Learned estimates of DFT results:

When PdGa on ZnTe(110) is calculated with ML-r2SCAN with HSE06 band edges (remark: this method failed a lab check), the electron barrier is 1.18 eV.
We ran ML-r2SCAN with HSE06 band edges on CaAg on In2AsP(001) (remark: this method failed a lab check) and found that its electron barrier is -0.44 eV.
We ran ML-r2SCAN with HSE06 band edges on Y2C on β-Ga2O3(100) (remark: this method failed a lab check) and found that its electron barrier is 0.06 eV.
We ran ML-r2SCAN with HSE06 band edges on the Ag3In/BP(001) interface (remark: this method failed a lab check) and found that its electron barrier is 1.21 eV.